Neural-network predictions for materials that may not exist.

Ta-terminated Ta2N(0001) with an Al(111) overlayer / ML-r2SCAN+rVV10 (remark: this method failed a lab check) / ideal work of separation (W_sep) 4.25 J/m²
amorphous C0.6Ge0.4O2/3C-SiC insulator-semiconductor interface / ML-r2SCAN with hybrid band edges (remark: a learned potential made the glass; this method failed a lab check) / ΔEc (C0.6Ge0.4O2 relative to 3C-SiC) 2.34 eV
Cs2O12Pu3Th (space group C2/m) / ML-r2SCAN / effective mass of holes 5.5 m_e
Ni5Pd3TlZn (space group I4/mmm) / ML-r2SCAN, quasi-harmonic to first order / αV/3 at 300 K (r2SCAN) 14.8 ppm/K
FeLuO3 (100) surface (space group Aea2), from the bulk band edges / ML-HSE06 / ionization energy 6.46 eV
barium metal (space group P63/mmc), isolated La solute atom / ML-r2SCAN / enthalpy of solution from the pure element 0.53 eV
Ti(10-11)/single-layer MoSe2 contact / ML-r2SCAN+rVV10 with HSE06 band edges (remark: this method failed a lab check) / n-type Schottky barrier height 0.88 eV
GeNb2O6 (space group C2/c), Ag on Ge's site / an ML model of the study of a defect (r2SCAN, against HSE06's band edges) (remark: further charges may be stable) / defect formation energy E_f (EF at midgap, most favorable chemical potentials) 1.40 eV